These calculated values have been blurred a little, so none is exact

monoclinic HfO2, S_O-W_Hf pair by approximate HSE06 (remark: S_O–W_Hf(+6) may not be converged; the host may rearrange around S_O–W_Hf(+6); a level of S_O–W_Hf may be missing) → binding energy (positive if they attract) (S_O(+4) + W_Hf(+2) → S_O–W_Hf(+6)) -1.13 eV
rutile GeO2, single O vacancy and substitutional Ga on the Ge site on neighbouring sites by approximate HSE06 → binding energy (positive if they attract) (Fermi level at the valence band's top) 0.49 eV
silicon, Ge on Si's site next to interstitial Ni by approximate HSE06 (remark: Ge_Si–Ni_i(0) is lower with its parts further apart) → binding energy associated with Ge_Si(0) + Ni_i(0) → Ge_Si–Ni_i(0) -0.07 eV
HfZrO4 (space group Pc), vacant Hf site beside Ta substituting for Hf, an ordered alloy by approximate HSE06 (remark: v_Hf can rearrange into a lower defect) → energy released by the reaction Ta_Hf(+1) + v_Hf(-2) → Ta_Hf–v_Hf(-1) 0.45 eV
rhombohedral LaAlO3 (space group R-3c), Hf on Al's site next to Sr on La's site by approximate HSE06 → fixed-charge binding energy (q = 0) 0.33 eV
monoclinic ZrO2, Ca_Zr-La_Zr complex by approximate HSE06 (remark: the host may rearrange around Ca_Zr–La_Zr(+2); the host may rearrange around Ca_Zr(0); the host may rearrange around La_Zr(+2)) → Fermi-level-dependent binding energy at the host's own trapped hole's level 0.97 eV
rock-salt MgO, B on Mg's site next to Ti on Mg's site by approximate HSE06 (remark: B_Mg–Ti_Mg(-3) can rearrange into a lower defect; B_Mg–Ti_Mg(-3) has rearranged away from the named sites; the host may rearrange around B_Mg–Ti_Mg(-3); some electrons of B_Mg–Ti_Mg(-3) may be the host's own; B_Mg–Ti_Mg can rearrange into a lower defect; some electrons of B_Mg(-2) may be the host's own) → energy gain upon B_Mg(-2) + Ti_Mg(0) + e⁻ → B_Mg–Ti_Mg(-3) 1.8 eV
CuAu-I ordered InGaAs2, Te substituting for As next to a vacancy on the Ga site, an ordered alloy by approximate HSE06 (remark: v_Ga can rearrange into a lower defect) → fixed-charge binding energy (q = -2) 1 eV
3C-GaP, Mg_Ga-S_P pair by approximate HSE06 → binding energy at E_F = mid-gap 0.61 eV
bulk hexagonal BN, interstitial H and one C atom in place of a host B atom side by side by approximate HSE06 → binding energy (positive if they attract) (between neutral defects) 3.9 eV
diamond (C), 1NN complex of the H interstitial with interstitial H by approximate HSE06 → binding energy of the pair in charge state 0 2.62 eV
2H-MoS2 (space group P63/mmc), 1NN complex of one F atom in place of a host S atom with P on the S sublattice by approximate HSE06 → fixed-charge binding energy for F_S(0) + P_S(-1) → F_S–P_S(-1) 0.08 eV
bixbyite In2O3 (space group Ia-3), nearest-neighbor pair of Ti in place of one In atom and N in place of one O atom by approximate HSE06 → complex binding energy for total charge 0 0.38 eV
SiGe, ordered as zinc blende (the real alloy is random), complex of a Ga atom occupying a Si site and interstitial F by approximate HSE06 (remark: Ga_Si–F_i(0) can rearrange into a lower defect; Ga_Si–F_i can rearrange into a lower defect; F_i can rearrange into a lower defect) → neutral-state association energy 1.19 eV
β-Ga2O3, F substituting for O paired with an extra, interstitial O atom by approximate HSE06 (remark: the host may rearrange around F_O–O_i(+2)) → association energy for F_O(+1) + O_i(+1) → F_O–O_i(+2) -0.2 eV
wurtzite GaN, Be on Ga's site next to a vacancy of N by approximate HSE06 → binding energy (positive if they attract) (Fermi level at the conduction band's bottom) 1.31 eV
4H-SiC, one N atom in place of a host C atom directly beside As occupying one Si site by approximate HSE06 → binding energy at E_F = the valence band's top -1.25 eV
B4 ZnO, Li_Zn-N_O complex by approximate HSE06 (remark: Li_Zn probably holds its hole too weakly here) → binding energy of the -1 complex 0.06 eV
rutile TiO2, oxygen vacancy paired with interstitial hydrogen by approximate HSE06 (remark: sensitive to the host's soft mode; v_O–H_i(+3) may not be converged) → pair binding energy for a Fermi level at mid-gap -0.32 eV
zircon-type ZrSiO4, Al on Si's site next to N on O's site by approximate HSE06 (remark: the host may rearrange around N_O(+4)) → binding energy (positive if they attract) (Al_Si(-1) + N_O(+4) → Al_Si–N_O(+3)) 3.9 eV
alpha-Al2O3 (space group R-3c), Hf at a site normally held by Al and a single N atom replacing O side by side by approximate HSE06 → binding energy for Hf_Al(+1) + N_O(-1) → Hf_Al–N_O(0) 0.35 eV
wurtzite AlN, Ca substituting for Al in the first coordination shell of the N vacancy by approximate HSE06 → binding energy of the -2 complex 0.78 eV
alpha-quartz SiO2 (space group P3221), C_Si-K_i pair by approximate HSE06 → energy lowering upon pairing, C_Si(+1) + K_i(+1) → C_Si–K_i(+2) 0.02 eV
zinc-blende GaAs (space group F-43m), nearest-neighbor pair of a Be_Ga substitution and As substituting for Ga by approximate HSE06 → binding energy for all-neutral constituents 1.41 eV